Estimates, from a fitted model

Columns: ML-estimated bandgap [electron volts]; ML-estimated Debye temperature θ_D [K]; ML-estimated compression modulus [GPa]; ML-estimated thermal conductivity [W m⁻¹ K⁻¹]; ML-estimated volume per atom [Å³]
FeAsTe 0.28, 420, 101, 6.9, 18.0
Eu2O2(CCs2) 1.35, 180, 32.4, 1.36, 26
Na2Cd3(SeO3)4 4.75, 280, 43.3, 1.38, 14.8
Ta2SnS6 1.01, 230, 46.5, 2.28, 21
CaAlFeF7 4.77, 480, 83, 2.23, 12.5
Li6In2CuSi4O15 3.58, 570, 102, 3.64, 10.7
Hg2.92Zn0.08S2Te 0.49, 150, 56, 0.60, 28
SbBrO 2.99, 170, 25.0, 1.48, 23
MnIr2S4 1.10, 280, 118, 7.1, 18.0
Mg0.77Zn0.23O 5.79, 780, 159, 10.1, 9.5
Ba0.5Ca0.5O3Ti 3.43, 500, 143, 3.34, 12.1
Cs6Na2Cu3Ag6S10 1.60, 190, 30.4, 0.422, 26
LaBiTe2O 0.48, 170, 47.5, 1.22, 28
GdMn2VO7 1.77, 400, 105, 2.25, 12.4
Al1.9Fe0.1O3 4.67, 900, 225, 13.8, 9.1
In2CuAgO0.15Se3.85 1.05, 190, 52, 1.26, 25